Formula	Symmetry	Method	ε_2^inter(1 eV)
Sr2MgSn	P21/m, No. 11	ML-r²SCAN	18
ZrAl3Si2	P-62m, No. 189	ML-r²SCAN	48